# Machine-learning estimates for materials that may not exist (not first-principles results)

| Compound | Space group | Functional | Bulk modulus [GPa] |
|---|---|---|---|
| sodium osmium fluoride Na2OsF7 | P-3 | ML-DFT (r2SCAN) | 27.2 |
| C20H14S2 | P-1 | ML-r2SCAN+rVV10 | 11.6 |
| Zn-Ga-Al compound Zn2GaAl2 | I4/mmm | ML-DFT (r2SCAN) | 80 |
| Mg2N2O2Sb2Sc3 | P-3m1 | ML-r2SCAN+rVV10 | 118 |
| Sr2Mn3P2O2 | I4/mmm | ML-DFT (r2SCAN) | 77 |
| Ba4F24GaK3Li4Zn4 | R3m | ML-DFT (r2SCAN) | 68 |
| CaKMoO6Sc | P63mc | ML-DFT (r2SCAN) | 84 |
| magnesium platinum aluminum germanide Mg4Pt2AlGe | P-6m2 | ML-DFT (r2SCAN) | 101 |